A machine-learned model estimated all of the following values to approximate the stated functional; they are not calculations or measurements. Some random noise has been added.

When an extra scandium atom between lattice sites at the interface between Ni₂Si and Ge(100) (remark: an idealized interface) is treated with ML-predicted DFT (r2SCAN), the energy of segregation (dopant at the optimal interface site minus dopant in the semiconductor) is about -2.8 eV.
The interfacial work of separation for an interface holding sulfur impurities at 3.5e14 cm⁻² between TiAl(101) and Ta₂C(011̄2) (remark: this method has passed no lab check, and failed one on pairs that react), according to ML-predicted r2SCAN+rVV10, is about 2.7 J/m².
The binding energy of the complex (neutral defects, > 0 is attractive) that ML-predicted hybrid DFT (HSE06) assigns to P on S's site next to Re on Zn's site in zinc-blende ZnS (F-43m) is about 3.8 eV.
Within ML-predicted DFT (r2SCAN), the segregation energy (final minus initial energy as the dopant leaves the semiconductor interior for the best interface site) for NbN (rock salt) on Si(100) with the antimony-on-Si substitution at the interface (remark: an idealized interface) comes to -0.3 eV.
[ML-predicted hybrid DFT (HSE06)] The capture energy (drop in energy on adding one neutral interstitial to the neutral cluster) for a single tungsten interstitial held at a complex of one vacancy and one Bi on adjoining lattice sites in diamond cubic Si (Fd-3m) is about 3.14 eV.
The ML-predicted DFT (r2SCAN) result for the segregation energy (final minus initial energy as the dopant leaves the semiconductor interior for the best interface site) of one tungsten atom in an interstitial position at the YNi/Si(100) interface (remark: an idealized interface) is -2.6 eV.
